Output of a DFT surrogate (not simulated directly).

ML-r²SCAN shifted to the HSE06 gap run on CsCrTeS₆ [Cm, #8] finished: refractive index along the c axis at 589 nm = 2.76